Estimated by a model fitted to DFT

monoclinic HfO2 (space group P21/c), F on O's site next to Nb on Hf's site / ML-HSE / association energy (F_O^{•} + Nb_Hf′ -> (F_O-Nb_Hf)^{×}, positive if bound) 0.44 eV
4H-carborundum, Si_i-F_C associate / surrogate HSE (remark: shallow levels aren't counted) / transition level ε(0/-) measured from the VBM 2.67 eV
GaN (gallium mononitride), Ta_Ga-Si_Ga associate / estimated HSE / association energy (Si_Ga^{•} + Ta_Ga^{•} -> (Si_Ga-Ta_Ga)^{••}, positive if bound) -0.35 eV